Surrogate-model predictions

surrogate r2SCAN+rVV10 predicts that a hexagonal LaGa<sub>2</sub>(10-12)/tetragonal Ta<sub>3</sub>B<sub>2</sub>(110) junction has a work of separation of 3.33 J/m². surrogate r2SCAN+rVV10 gives an orthorhombic Ru<sub>4</sub>Si<sub>3</sub>(001)/cubic Cu<sub>3</sub>TaS<sub>4</sub>(100) junction (remark: this method failed a lab check: work of separation) a work of separation of 1.27 J/m².